amorphous Sn57Zn20P19Ag4 oxide was studied in ML-r²SCAN+rVV10 (remark: a learned potential made the glass), where its Young's modulus equals 98 GPa.
amorphous zirconium-nickel alloy (72 at.% Zr and 28 at.% Ni) was studied in ML-r2SCAN meta-GGA (remark: a learned potential made the glass; the modulus is about 15% above a fully relaxed glass's), where its Young's modulus equals 71 GPa.
Within ML-r²SCAN+rVV10, a-Y₅₀N₅₀ (remark: a learned potential made the glass) is found to have a Young's modulus of 98 GPa.
Within ML-r²SCAN+rVV10, amorphous phosphorus-selenium-sulfur (42 at.% P, 25 at.% Se and 33 at.% S) (remark: a learned potential made the glass) is found to have a Young's modulus of 14.3 GPa.
Within ML-r²SCAN+rVV10, amorphous Ni50Si47B3 oxynitride with 33% N (remark: a learned potential made the glass) is found to have a Young's modulus of 110 GPa.
amorphous Co37Sc42Cr15Nb6 was studied in ML-r2SCAN meta-GGA (remark: a learned potential made the glass; the modulus is about 15% above a fully relaxed glass's), where its Young's modulus equals 77 GPa.
Within ML-r²SCAN+rVV10, a-Li-Al-Si-O (cation ratio Li:Al:Si = 42:29:29) (remark: a learned potential made the glass) is found to have a Young's modulus of 84 GPa.
amorphous Hf87Ta13 oxynitride with 39% N was studied in ML-r²SCAN+rVV10 (remark: a learned potential made the glass), where its Young's modulus equals 163 GPa.